Machine-learning estimates, not calculations

With surrogate r2SCAN+rVV10, we obtain for Be (0001)/LiCl (001) (remark: this method failed a lab check: a work of adhesion's change between two substrates) a work of separation W_sep of 0.3 J/m².

Calculations on tetragonal Hf₃Ge₂ (100) covered by fcc Au (111) with surrogate r2SCAN+rVV10 yield a work of separation W_sep of 3.37 J/m².

With surrogate r2SCAN+rVV10, we obtain for tetragonal ZrAl₃ (101) covered by cubic ScPd₃ (110) a work of separation W_sep of 4.06 J/m².

Calculations on orthorhombic SrZnO₂ (100) covered by tetragonal Sn (100) with surrogate r2SCAN+rVV10 (remark: this method failed a lab check: work of separation) yield a work of separation W_sep of 0.75 J/m².

With surrogate r2SCAN+rVV10, we obtain for hexagonal Ti (0001) covered by rhombohedral Ti₈C₅ (01-15) a work of separation W_sep of 4.34 J/m².

With surrogate r2SCAN+rVV10, we obtain for Fm-3m Pd(110) on C2/m Nb2Se(100) a work of separation W_sep of 3.05 J/m².

With surrogate r2SCAN+rVV10, we obtain for rhombohedral RbHoS₂ (11-20) covered by hexagonal BeO (10-10) a work of separation W_sep of 0.62 J/m².

With surrogate r2SCAN+rVV10, we obtain for cubic ZnSe (111)A covered by α-Ti₃AlC₂ (0001) (remark: this method failed a lab check: work of separation) a work of separation W_sep of 2.64 J/m².